Surrogate-model predictions

ML-HSE06 run on HfO2 (space group Pca21), In on Hf's site next to Re on Hf's site finished: binding energy E_b (positive = bound) for In_Hf⁻ + Re_Hf³⁺ → (In_Hf-Re_Hf)²⁺ = 0.63 eV
surrogate r2SCAN run on 3C-silicon carbide (space group F-43m, cubic), In–vacancy pair moving on the Si sublattice, charge state -1 finished: migration barrier = 4.61 eV
surrogate HSE06 run on β-silicon nitride, Si antisite on the N site paired with a S atom occupying a N lattice site (remark: shallow levels aren't counted) finished: (2+/0) charge transition level above the VBM = 2.59 eV
ML-estimated HSE06 run on bixbyite indium(III) oxide (space group Ia-3, cubic), interstitial vanadium paired with interstitial Fe finished: binding energy E_b (positive = bound) for Fe_i⁺ + vanadium_i⁺ → (Fe_i-vanadium_i)²⁺ = 0.17 eV
estimated HSE06 run on MgO (space group Fm-3m), Al on Mg's site next to P on Mg's site (remark: shallow levels aren't counted) finished: (-/2-) charge transition level above the VBM = 6.13 eV
ML-predicted HSE06 run on alpha-Al2O3 (space group R-3c), N on O's site next to Te on O's site finished: binding energy E_b (positive = bound) for n-type limit, E_F = E_c = 0.15 eV
ML-predicted HSE06 run on rhombohedral LAO, interstitial Mn paired with an Ag atom occupying a La lattice site finished: binding energy E_b (positive = bound) for Ag_La²⁻ + Mn_i⁺ → (Ag_La-Mn_i)⁻ = 1.41 eV
ML-estimated HSE06 run on hafnon (hafnium silicate), interstitial Fe paired with interstitial Cl (remark: shallow levels aren't counted) finished: (2+/+) charge transition level above the VBM = 2.62 eV
ML-estimated HSE06 run on α-quartz SiO2 (space group P3221), Cu on Si's site next to Ga on Si's site (remark: shallow levels aren't counted) finished: (3-/4-) charge transition level above the VBM = 5.78 eV
ML-HSE06 run on cubic BAs (space group F-43m), Hf on B's site next to a vacancy of B (remark: shallow levels aren't counted) finished: (-/2-) charge transition level above the VBM = 1.21 eV
estimated HSE06 run on alpha-germanium, Te substitutional paired with a P substitutional finished: binding energy E_b (positive = bound) for neutral pair from neutral constituents = 0.33 eV
surrogate HSE06 run on silicon-I, interstitial Mn paired with a Zn substitutional finished: binding energy E_b (positive = bound) for n-type limit, E_F = E_c = 1.32 eV
ML-predicted HSE06 run on bixbyite yttria, Se atom occupying an O lattice site paired with a Mg atom occupying an Y lattice site finished: binding energy E_b (positive = bound) for E_F = E_v + E_g/2 = 0.79 eV
ML-predicted HSE06 run on wurtzite zinc oxide (space group P63mc, hexagonal), interstitial Fe paired with a Sn atom occupying a Zn lattice site finished: binding energy E_b (positive = bound) for Sn_Zn⁺ + Fe_i⁰ → (Sn_Zn-Fe_i)⁺ = 0.37 eV
surrogate HSE06 run on h-boron nitride (space group P63/mmc, hexagonal), C atom occupying a N lattice site paired with an Ag atom occupying a B lattice site (remark: shallow levels aren't counted) finished: (-/2-) charge transition level above the VBM = 3.72 eV
estimated HSE06 run on β-gallium(III) oxide (space group C2/m, monoclinic), Sr atom occupying a Ga lattice site paired with an Ag atom occupying a Ga lattice site finished: binding energy E_b (positive = bound) for neutral pair from neutral constituents = 0.67 eV